Properties predicted by machine learning

ML-r²SCAN+U shifted to the HSE06 gap gives HMn(CO3)2 in Pnma a direct absorption at 589 nm of 0.0 per μm.

ML-r²SCAN+U shifted to the HSE06 gap gives tetragonal WRb3F7 in P4/mbm a direct absorption at 589 nm of 0.0 per μm.

ML-r²SCAN shifted to the HSE06 gap gives orthorhombic GaLa3Te6 in Cmc2_1 a direct absorption at 589 nm of 5.5 per μm.

ML-r²SCAN+U shifted to the HSE06 gap predicts that tetragonal HfCaSr2O6 in I4/mmm has a direct absorption at 589 nm of 0.0 per μm.

ML-r²SCAN+rVV10 shifted to the HSE06 gap predicts that Cd3B7Xe3OF31 in C2/m has a direct absorption at 589 nm of 0.0 per μm.

ML-r²SCAN shifted to the HSE06 gap gives monoclinic MgGeAsN in Cc a direct absorption at 589 nm of 0.2 per μm.

ML-r²SCAN+rVV10 shifted to the HSE06 gap predicts that rhombohedral PbGe2I6 in R-3 has a direct absorption at 589 nm of 0.0 per μm.

ML-r²SCAN+rVV10 shifted to the HSE06 gap predicts that monoclinic Sr4Ba5N4O15 in P2_1/m has a direct absorption at 589 nm of 0.0 per μm.